Estimates, from a fitted model

# ML-estimated average atomic volume [Å³]
Sb12FeO20: 15.96
S2AsClO4 [P21/m, monoclinic]: 18.06
CaMg2MoN4: 13.80
NaFe3P3H4O12F2: 10.51
Ca2Sb2O6F: 12.72
Mg4Te6H2S2O23: 13.09
BePdF6: 11.57
Nd2As3H5O10: 12.32
BaLi2Cu(VO4)2: 12.28
Sr3ScSiO3F7: 13.69
MgSiAg2S4: 21.3
V3AsS3NF11: 15.78
Na3InF6: 13.57
YN2Ni: 11.80
RbNaTaOF5 [Pbcn, orthorhombic]: 16.15
NaInS0.13Se1.87: 24.0